{"compound": "amorphous Hf66Zr34 oxynitride with 51% N", "method": "ML-DFT (r2SCAN)", "remark": "a learned potential made the glass", "static dielectric constant ε0": 26.9}
{"compound": "LuSbTe4", "space_group": "I41/a", "method": "ML-DFT (r2SCAN)", "isotopically pure average lattice thermal conductivity at 300 K (r2SCAN, BTE) [W/(m·K)]": 0.69}
{"compound": "Ni alloyed with Ta (T = 450 K)", "method": "ML-DFT (r2SCAN)", "intergranular segregation free energy [eV]": -0.52}
{"compound": "NaLiAc2O2Te2", "space_group": "P4/nmm, No. 129", "method": "ML-DFT (r2SCAN)", "isotopically pure average lattice thermal conductivity at 300 K (r2SCAN, BTE) [W/(m·K)]": 3.4}
{"compound": "orthorhombic Ir2Si(010)/tetragonal InGaAs2(100) [zincblende (110)]", "method": "ML-r²SCAN+rVV10", "remark": "this method failed a lab check", "work of separation [J m-2]": 2.31}
{"compound": "melt-quenched amorphous aluminum yttrium oxide (Al0.67Y0.33O1.5)", "method": "an ML model of a learned potential", "mass density ρm [g/cc]": 3.79}
{"compound": "Ti2Cu2As8Pd7W2", "space_group": "R3m, No. 160", "method": "ML-DFT (r2SCAN)", "bulk modulus B0 [GPa]": 131}
{"compound": "AlAs0.875P0.125/In0.3125Ga0.6875As interface, (001) orientation, at the in-plane lattice constant of GaAs", "method": "ML-HSE06+SOC", "remark": "this method failed a lab check", "CBO (second layer relative to the first layer) [eV]": -0.34}
{"compound": "amorphous Ni80Nb20 oxide", "method": "ML-r²SCAN with HSE06's shift", "remark": "a learned potential made the glass; this method failed a lab check", "estimated optical gap E_opt from Tauc extrapolation [eV]": 4.00}
{"compound": "Hf3Rh/a-Al2O3", "method": "ML-DFT (r2SCAN)", "remark": "a learned potential made the glass; this method failed a lab check", "gate electrode EWF [eV]": 3.69}
{"compound": "melt-quenched amorphous AlSiLiOx (Al:Si:Li = 43:37:20)", "method": "ML-DFT (r2SCAN)", "remark": "a learned potential made the glass", "static dielectric constant ε0": 6.32}
{"compound": "MgIn2GeP4 (102) surface", "space_group": "I-42m, No. 121", "method": "ML-DFT (r2SCAN)", "ionization potential (IP) [eV]": 5.52}
{"compound": "CaY2S3", "space_group": "P-3m1", "system": "(0001) surface", "method": "ML-DFT (LDA)", "surface energy per unit area [J m-2]": 1.26}
{"compound": "ScTi2C (150) surface", "space_group": "Cmmm, No. 65", "method": "ML-DFT (r2SCAN)", "electron work function [eV]": 3.53}
{"compound": "LaAgPoO", "space_group": "P4/nmm, No. 129", "method": "ML-DFT (r2SCAN)", "hole mass [m_e]": 0.41}
{"compound": "Cd2Cu(OH)6", "space_group": "P21/c, No. 14", "method": "ML-r²SCAN+U", "E_form [eV/atom]": -1.16}